monolayer MoSSe (Se side down) on Ru(0001) was studied in ML-r2SCAN+rVV10, where its work of separation without relaxation equals 1.45 J m-2.

MoC(11-20) (P-6m2) on top of SrGd2O4(001) (Pnma) was studied in ML-r2SCAN+rVV10 (remark: this method failed a lab check), where its interfacial work of separation equals 1.82 J m-2.

Within ML-r2SCAN, the (110) surface of Zr4Se3 in I-43d is found to have a surface energy σ of 1.16 J m-2.

Within ML-HSE06 + SOC, the interface of InxGa1−xAs (x = 0.5) with AlAs1−xSbx (x = 0.1875), strained to InP (001) (remark: this method failed a lab check) is found to have a CBM of the second layer relative to the first layer of 0.65 eV.